Surrogate-model predictions

ZrRu(110) (Pm3̄m) grown on TaAs(101) (I4₁md) by ML-predicted r2SCAN+rVV10 => work of separation 3.4 J/m²
R-3m Bi4Se3(0001) on P63/mmc MnAs(10-10) by ML-predicted r2SCAN+rVV10 => work of separation 0.5 J/m²